ML-r2SCAN meta-GGA gives Bi5Co4Se (space group Immm) a permittivity at 633 nm (ε2) of 23.5.
ML-r2SCAN meta-GGA gives Al3Zn3CrAg2Au3 (space group F-43m) a permittivity at 633 nm (ε2) of 21.5.
ML-r2SCAN+rVV10 predicts that Mg2GeBi (space group R3m) has a permittivity at 633 nm (ε2) of 12.7.
ML-r2SCAN meta-GGA predicts that IrCd3Zn4 (space group P4/mmm, tetragonal) has a permittivity at 633 nm (ε2) of 20.1.
ML-r2SCAN+rVV10 predicts that Sr2Cu4SnBi3 (space group P-4m2, tetragonal) has a permittivity at 633 nm (ε2) of 12.1.
ML-r2SCAN meta-GGA predicts that Nb2Ru9Ag (space group P4/mmm, tetragonal) has a permittivity at 633 nm (ε2) of 37.9.
ML-r2SCAN meta-GGA predicts that CrPa2O7 (space group R-3m, rhombohedral) has a permittivity at 633 nm (ε2) of 1.2.
ML-r2SCAN meta-GGA gives Li5Mn3N3 (space group P-62m) a permittivity at 633 nm (ε2) of 7.0.